# Estimates from a network trained on simulations for real and hypothetical materials

At the ML-r2SCAN level, Al4PtOs3 [P4/mmm, #123] shows an ε2 at 5 eV excluding the intraband (Drude) term of 7.26. According to ML-r2SCAN, Pt2GdO6 [P-31m, #162] has an intensity reflection coefficient at 550 nm of 19.5 %. According to ML-r2SCAN, Al6Ca4S13 [I-43m, #217] has a vibrational Helmholtz free energy at 298 K of 6 meV per atom. At the ML-r2SCAN level, AgCoZn2 [P21/m, #11] shows a single-crystal elastic constant C33 of 168 GPa. According to ML-r²SCAN+rVV10, Mn2SbSe [P4/mmm, #123] has a single-crystal elastic constant C12 of 37 GPa. According to ML-r2SCAN, Fe12GeAs8Te3 [P4mm] has a density of states at the Fermi level of 0.322 per eV per atom. According to ML-r²SCAN+rVV10, UTe2Br2 [P-1, #2] has a ΔE to next VB (same spin) of 0.035 eV. At the ML-r2SCAN level, Ir2AgIn5MgY4La2 [I4mm, #107] shows a ρ0 × λ of 25.4 ×10⁻¹⁶ Ω m².